Surrogate-model predictions for known or invented materials (not calculations):

With ML-r2SCAN with HSE06 band edges, we obtain for the VNi$_3$/InAlAs$_2$(110) interface (remark: this method failed a lab check) an electron barrier height of 0.46 eV.
Calculations on the Hf$_2$Au/N-terminated diamond(110) interface with ML-r2SCAN with HSE06 band edges (remark: this method failed a lab check) yield an electron barrier height of 2.58 eV.
With ML-r2SCAN with HSE06 band edges, we obtain for the W$_5$Si$_3$/3C-SiC(110) interface (remark: this method failed a lab check) an electron barrier height of 0.54 eV.
Calculations on TaCr2 on AlGaAs2(001) with ML-r2SCAN with HSE06 band edges (remark: this method failed a lab check) yield an electron barrier height of 0.92 eV.